Estimated by a model fitted to DFT

Compound	Case	Functional	Remark	Result
monoclinic HfO$_2$	defect pair of substitutional C on the O site and substitutional Cu on the Hf site	surrogate HSE06	shallow levels aren't counted	trap level E$_t$ − E$_v$ (3−/4−) 4.17 eV
hexagonal La$_2$O$_3$	defect pair of substitutional Ga on the La site and a H interstitial defect	ML-HSE06	shallow levels aren't counted	trap level E$_t$ − E$_v$ (1+/1−) 3.38 eV
Si	defect pair of P on a lattice site and a C interstitial defect	ML-HSE06	shallow levels aren't counted	trap level E$_t$ − E$_v$ (1+/0) 0.57 eV
4H-SiC	defect pair of a C-on-Si antisite and substitutional Na on the C site	ML-predicted HSE06	shallow levels aren't counted	trap level E$_t$ − E$_v$ (1+/0) 1.27 eV
baddeleyite (ZrO$_2$)	defect pair of substitutional Ag on the Zr site and an O-site vacancy	estimated HSE06	shallow levels aren't counted	trap level E$_t$ − E$_v$ (1−/3−) 4.38 eV